Estimates from a network trained on simulations for real and hypothetical materials (not simulated directly)

Within ML-DFT-r2SCAN, Sr and Nb on each other's sites in Sr2Nb2O7 [Cmcm] (charge: 0) is found to have a total energy change on exchanging the positions of two nearby atoms of 3.66 eV.